Surrogate-model predictions

Task: estimate the estimated HSE06 result for the Cr interstitial immediately neighbouring O at an interstitial site in diamond-cubic Ge (remark: shallow levels aren't counted).
Answer: +2/+1 charge-state transition energy above the VBM 0.15 eV

Q: What does ML-r2SCAN give for mobile interstitial Mn, q = +2 in SiC [P63mc] (4H)?
A: The migration energy is 2.8 eV.

Task: estimate the ML-HSE06 result for O on Hf's site next to interstitial Li in monoclinic HfO2 (remark: shallow levels aren't counted).
Answer: E(-3/-5) − E_VBM 5.61 eV

Q: What does surrogate HSE06 give for Ga on C's site next to interstitial Li in C [Fd-3m]?
A: The pair binding energy for a Fermi level at mid-gap is 1.9 eV.

Task: estimate the surrogate HSE06 result for S at a site normally held by O immediately neighbouring one O atom in an interstitial position in α-Al2O3.
Answer: binding energy of the +4 complex 2.24 eV

Task: estimate the ML-HSE06 result for substitutional La on the B site paired with a vacant B site at nearest-neighbour distance in cubic BN (remark: shallow levels aren't counted).
Answer: ε(-1/-2) above the valence band maximum 3.41 eV

Task: estimate the estimated HSE06 result for the Ag_Zn-P_Zn pair in zincite (ZnO).
Answer: binding energy with the Fermi level at mid-gap 1.64 eV

Task: estimate the ML-predicted HSE06 result for Mo on Zr's site next to Si on Zr's site in monoclinic ZrO2 (remark: shallow levels aren't counted).
Answer: position of the +3/+2 level above the VBM 0.33 eV

Task: estimate the ML-HSE06 result for the Ca_Hf-V_Zr complex in HfZrO4 [Pc] (an ordered alloy) (remark: shallow levels aren't counted).
Answer: transition level above valence band (-2/-3) 2.02 eV

Q: What does ML-predicted HSE06 give for a nearest-neighbor pair of substitutional gallium on the oxygen sublattice and carbon replacing a silicon atom in α-quartz SiO2 [P3221]?
A: The energy lowering upon pairing, C_Si(0) + Ga_O(+3) → C_Si–Ga_O(+3) is 3.46 eV.

Task: estimate the ML-estimated HSE06 result for N occupying one O site immediately neighbouring Fe occupying one La site in hexagonal La2O3 [P-3m1] (remark: shallow levels aren't counted).
Answer: +5/+4 level, VBM-referenced 1.12 eV

Q: What does ML-predicted HSE06 give for Br on O's site next to Sn on Ti's site in anatase TiO2?
A: The binding energy associated with Br_O(+3) + Sn_Ti(0) + h⁺ → Br_O–Sn_Ti(+4) is -0.13 eV.

Q: What does ML-estimated HSE06 give for Mo(i) [+3] in Ga2O3 [C2/m] (β-phase)?
A: The diffusion barrier is 1.44 eV.

Q: What does ML-HSE06 give for O on the As sublattice directly beside Ga substituting for Al in zinc-blende AlAs?
A: The charge-neutral pair binding energy is 0.27 eV.

Task: estimate the estimated HSE06 result for manganese in place of one aluminum atom beside substitutional lithium on the aluminum sublattice in wurtzite AlN.
Answer: stabilization energy of the pair in Li_Al(-1) + Mn_Al(0) → Li_Al–Mn_Al(-1) 0.96 eV

Q: What does surrogate HSE06 give for the B_Sn-C_O pair in α-SnO [P4/nmm]?
A: The energy released by the reaction B_Sn(+1) + C_O(0) + 2 h⁺ → B_Sn–C_O(+3) is 2.23 eV.

Q: What does ML-HSE06 give for substitutional gallium on the arsenic sublattice next to magnesium replacing a gallium atom in zinc-blende GaAs?
A: The fixed-charge binding energy (q = -2) is -0.32 eV.

Task: estimate the surrogate HSE06 result for the Cu_i-Cu_i complex in wurtzite GaN (remark: shallow levels aren't counted).
Answer: ε(+2/0) referenced to the valence band edge 2.46 eV

Task: estimate the ML-HSE06 result for Ag occupying one Si site with a single B atom replacing Si as its nearest neighbour in silicon (remark: shallow levels aren't counted).
Answer: transition level above valence band (0/-1) 0.54 eV

Q: What does estimated HSE06 give for a V_In vacancy beside a Ba_In substitution in ZB InP?
A: The equilibrium binding energy at mid-gap is 1.12 eV.

Task: estimate the estimated HSE06 result for a Cr atom at an interstitial site next to interstitial Fe in zinc-blende ZnTe (remark: shallow levels aren't counted).
Answer: transition level above valence band (+2/+1) 0.6 eV

Task: estimate the ML-predicted HSE06 result for B on In's site next to Zn on In's site in bixbyite In2O3 (remark: shallow levels aren't counted).
Answer: transition level above valence band (+1/0) 0.74 eV

Q: What does ML-HSE06 give for a V_Sc vacancy beside a Fe_Sc substitution in bixbyite Sc2O3 (remark: shallow levels aren't counted)?
A: The transition level above valence band (-3/-4) is 4.12 eV.